Rough figures, taken from calculations and perturbed at random

When migration of interstitial Zr in GeO2 (P3121) (α-quartz, charge +2) is calculated with approximate HSE06 (remark: At the highest saddle the closed shell isn't the lowest electronic state), the migration barrier (along [0 0 1]) is 2.08 eV.

We ran approximate HSE06 on F-site O with an adjacent F vacancy [0] in fluorite CaF2 and found that its rate-limiting migration barrier (in all three dimensions) is 0.95 eV.

When Ag(i), q = +1 in silicon is calculated with approximate r2SCAN, the hopping barrier for long-range diffusion (in all three dimensions) is 0.33 eV.

We ran approximate r2SCAN on Ga_Si–V_Si pair carrying total charge -1 in SiC (P63mc) (4H, unpaired electrons: 2) and found that its migration barrier (within the (0 0 1) plane) is 5.03 eV.

We ran approximate HSE06 on interstitial Cu diffusion in SnO2 (P42/mnm) (rutile, charge +1) and found that its migration barrier (along [0 0 1]) is 0.01 eV.

We ran approximate r2SCAN on interstitial Au with charge -1 in wurtzite AlN and found that its kinetic barrier to long-range diffusion (within the (0 0 1) plane) is 0.84 eV.

When interstitial Ge carrying total charge +4 in hafnon, HfSiO4 is calculated with approximate r2SCAN (remark: r2SCAN's barrier changed by +0.46 eV from the smaller supercell to the larger, so it may not be converged in the cell's size), the migration enthalpy (along [0 0 1]) is 1.12 eV.

When the -1 state of As atom at an interstitial site in cuprite Cu2O is calculated with approximate r2SCAN (remark: The lowest form's or the saddle's largest moves, in the smaller cell and then in HSE06, add up to over 0.8 Å, so HSE06's value is less sure), the rate-limiting migration barrier (in all three dimensions) is 1.04 eV.